Surrogate-model predictions for real and hypothetical materials (not first-principles results).

When Co2NiSnN (space group #123) is calculated with ML-DFT-r2SCAN, the estimated band gap is 0.00 eV.
When the hydrogen interstitial (H_i) in barium monoxide (space group #194) is calculated with an ML model of the study of a defect (r2SCAN, against HSE06's band edges) (remark: further charges may be stable), the defect's formation energy in mid-gap, under the growth that favours it is 0.68 eV.
We ran ML-r2SCAN+rVV10 with HSE06 band edges on the CaO(100) [Fm-3m]/BaTiO3(11-20) [R3m] heterojunction and found that its valence offset (film less substrate) is 1.24 eV.
We ran ML-DFT-r2SCAN on the amorphous SiO2/HfO2 interface modified by an oxide layer of 75 at.% Tm and 25 at.% Yb on a cation basis (remark: a learned potential made the glass; this method failed a lab check; the HfO2 is largely crystalline) and found that its threshold shift is -0.264 V.